Estimates, from a fitted model

Meanwhile, the ML-estimated bulk modulus of GdNi2.4Pd0.6B0.35 is 154 gigapascals.
Q: What is the ML-estimated band gap of AlAg2PN2O8?
A: 2.77 electronvolts.
Here we consider BiS [I4/mcm], which has an ML-estimated lattice part of the thermal conductivity of 1.45 W/(m K).
Er0.1Y0.9FeO3's ML-estimated band gap is 2.24 electron volts.
# ML-estimated lattice constant of Bi2S0.7326Se0.98Te1.22Zn0.0074 [R-3m]: 4.15 Å
Zn0.85Sb0.15    ML-estimated Debye temperature    247 K
The ML-estimated thermionic work function associated with La0.62Ca0.38B6 is 2.65 eV.
Mg0.05Fe0.95Te0.92's room-temperature ML-estimated transverse sound velocity is 1.8 km/sec.
Datasheet — Zn2O
ML-estimated melting temperature ........ 1205 K
For IrHfInC: ML-estimated linear thermal expansion coefficient ≈ 6.0 ×10⁻⁶ K⁻¹
entry: In126Fe13 | ML-estimated Vickers hardness | 0.98 GPa
The ML-estimated characteristic Debye temperature exhibited by La7Cu3 is 247 K.